# A fitted model's guesses (not first-principles results)

[ML-PBE0] Ba2SnO3CN2 (space group P-62m, hexagonal) (remark: without LO-TO splitting): maximum zone-center phonon frequency (no LO-TO splitting) = 2398 1/cm
[ML-r2SCAN meta-GGA] Nb5V35ZnIn7 (space group F-43m) (remark: without LO-TO splitting): maximum zone-center phonon frequency (no LO-TO splitting) = 324 1/cm
[ML-r2SCAN+U] K2Ba2Ni3TeO12 (space group P-3m1) (remark: without LO-TO splitting): maximum zone-center phonon frequency (no LO-TO splitting) = 757 1/cm
[ML-r2SCAN meta-GGA] RuLaGe (space group P4/nmm, tetragonal) (remark: without LO-TO splitting): maximum zone-center phonon frequency (no LO-TO splitting) = 235 1/cm
[ML-r2SCAN meta-GGA] TiCrLaCaO6 (space group Cm, monoclinic) (remark: without LO-TO splitting): maximum zone-center phonon frequency (no LO-TO splitting) = 776 1/cm
[ML-r2SCAN+rVV10] Tl2In2SeS3 (space group P-1) (remark: without LO-TO splitting): maximum zone-center phonon frequency (no LO-TO splitting) = 295 1/cm
[ML-r2SCAN meta-GGA] Mo2CuTmO8 (space group I4/mmm, tetragonal) (remark: without LO-TO splitting): maximum zone-center phonon frequency (no LO-TO splitting) = 912 1/cm
[ML-r2SCAN meta-GGA] Ba3La3V3GeAu3 (space group P-6m2, hexagonal) (remark: without LO-TO splitting): maximum zone-center phonon frequency (no LO-TO splitting) = 210 1/cm
[ML-r2SCAN+rVV10] Bi10Ag2Li3Br5O15 (space group R3m, rhombohedral) (remark: without LO-TO splitting): maximum zone-center phonon frequency (no LO-TO splitting) = 655 1/cm
[ML-r2SCAN meta-GGA] Al2GeSe (space group Pna21, orthorhombic) (remark: without LO-TO splitting): maximum zone-center phonon frequency (no LO-TO splitting) = 400 1/cm
[ML-r2SCAN meta-GGA] Pd3CuAl2La3 (space group P-62m, hexagonal) (remark: without LO-TO splitting): maximum zone-center phonon frequency (no LO-TO splitting) = 237 1/cm
[ML-r2SCAN meta-GGA] ScCu2Sr2Se5 (space group C2/m, monoclinic) (remark: without LO-TO splitting): maximum zone-center phonon frequency (no LO-TO splitting) = 249 1/cm
[ML-r2SCAN+rVV10] Cd3SbCl3 (space group P-3m1, trigonal) (remark: without LO-TO splitting): maximum zone-center phonon frequency (no LO-TO splitting) = 241 1/cm
[ML-r2SCAN meta-GGA] Na4HF3 (space group Pm-3m) (remark: without LO-TO splitting): maximum zone-center phonon frequency (no LO-TO splitting) = 647 1/cm
[ML-r2SCAN+rVV10] Gd4Bi3 (space group I-43d) (remark: without LO-TO splitting): maximum zone-center phonon frequency (no LO-TO splitting) = 141 1/cm
[ML-r2SCAN meta-GGA] GeSe (space group P212121, orthorhombic) (remark: without LO-TO splitting): maximum zone-center phonon frequency (no LO-TO splitting) = 241 1/cm
[ML-r2SCANh] InAlCaS2O2 (space group P21/c, monoclinic) (remark: without LO-TO splitting): maximum zone-center phonon frequency (no LO-TO splitting) = 840 1/cm
[ML-r2SCAN+rVV10] Sn4Sc12La4Te7S21 (space group P-1, triclinic) (remark: without LO-TO splitting): maximum zone-center phonon frequency (no LO-TO splitting) = 349 1/cm
[ML-r2SCAN meta-GGA] ZrCuNS (space group R-3m, rhombohedral) (remark: without LO-TO splitting): maximum zone-center phonon frequency (no LO-TO splitting) = 595 1/cm
[ML-r2SCAN+U] Sc4Cr4Te3WO24 (space group P-1) (remark: without LO-TO splitting): maximum zone-center phonon frequency (no LO-TO splitting) = 827 1/cm
[ML-r2SCAN meta-GGA] SrGa2TiO6 (space group P4) (remark: without LO-TO splitting): maximum zone-center phonon frequency (no LO-TO splitting) = 825 1/cm
[ML-r2SCAN meta-GGA] SiB6 (space group R-3m, rhombohedral) (remark: without LO-TO splitting): maximum zone-center phonon frequency (no LO-TO splitting) = 1101 1/cm
[ML-r2SCAN meta-GGA] Th4C2O (space group R-3m, rhombohedral) (remark: without LO-TO splitting): maximum zone-center phonon frequency (no LO-TO splitting) = 428 1/cm
[ML-r2SCANh] DyOF (space group R-3m) (remark: without LO-TO splitting): maximum zone-center phonon frequency (no LO-TO splitting) = 509 1/cm